At the ML-r²SCAN level, monoclinic barium platinum tin antimonide BaPt$_2$SnSb (No. 11) shows a reflectance (633 nm) of 58 %.

According to ML-r²SCAN, monoclinic intermetallic AgZnSn$_4$ (No. 12) has an absorption of a small sphere in water (400 to 700 nm) of 7.4 μm²/μm³.

At the ML-r²SCAN level, monoclinic LaScO$_2$Se (No. 11) shows a zero point energy of 49 meV/atom.

According to ML-r2SCAN+rVV10, monoclinic Ag$_4$Sn$_3$H$_{12}$I$_4$O$_{24}$ (No. 8) has a highest longitudinal phonon frequency at gamma of 3552 cm-1.